According to ML-r²SCAN+rVV10, In₁₁Te₇₇Se₁₂ glass (at.%) (remark: a learned potential made the glass) has a dens. of 5.69 g/cm³. According to ML-r²SCAN+U and HSE06, Ba2CuTeO6 (Cmc21) has an electronic contribution to the dielectric constant of 3.87.